Machine-learning estimates, not calculations

monoclinic HfO2 (P21/c), Cr_i interstitial beside Ca at a Hf site by ML-predicted HSE06 => complex binding energy, Ca_Hf(-2) + Cr_i(-1) → Ca_Hf–Cr_i(-3) -0.11 eV
ZrO2 (P42/nmc), La_int in the +3 charge state, tetragonal by ML-estimated HSE06 => migration energy 2.35 eV